compound; symmetry; case; method; remark; result
Sn; I4_1/amd; Bi at infinite dilution; ML-DFT-r2SCAN; -; heat of solution from its element 0.23 eV
Na2Te(110) deposited on NiS(11-20); -; -; ML-r2SCAN+rVV10; this method failed a lab check; work of separation 0.71 J/m²
(31-1) Cd5InSb2V3 surface; Cc; -; ML-r2SCAN+rVV10; -; surface energy 0.93 J/m2
AlAgGeS4; I-4; at 300 kelvin; ML-r2SCAN+rVV10; -; isotopically pure lattice thermal conductivity 2.42 W/(m K)